# Output of a DFT surrogate for possibly hypothetical materials (not simulated directly)

ML-r2SCAN run on BaRhY in Pnma, #62 finished: bare plasma frequency ωpl = 2.3 eV
ML-r2SCAN run on Lu2AgBa2 in C2/c, #15 finished: bare plasma frequency ωpl = 1.6 eV
ML-r2SCAN run on RuTaP in Pnma, #62 finished: bare plasma frequency ωpl = 1.9 eV
ML-r2SCAN run on Rh3Ti8Ta9Ca4 in Amm2, #38 finished: bare plasma frequency ωpl = 2.2 eV